Calculated results with some random noise added

Compound & Space group & System & Method & Remark & Result \\
\hline
monoclinic HfO2 & P21/c & Zr on Hf's site next to a vacancy of Hf & approximate hybrid DFT (HSE06) & the host may rearrange around Zr_Hf–v_Hf(-1); Zr_Hf–v_Hf(-4) may not be converged & transition level (-4/-1) above E$_v$ 1.81 eV \\
magnesium oxide (MgO) & - & Ti$_\text{Mg}$-V$_\text{Mg}$ & approximate hybrid DFT (HSE06) & - & donor level (0/+1) above E$_v$ 0.96 eV \\